ML estimates for possibly hypothetical materials (not calculations)

Mg2CdZn2S5 in I-4m2 by ML-r2SCAN shifted to the HSE06 gap → 589 nm refractive index 2.23
CaPb3Zr4O12 in P1 by ML-r2SCAN shifted to the HSE06 gap → 589 nm refractive index 2.29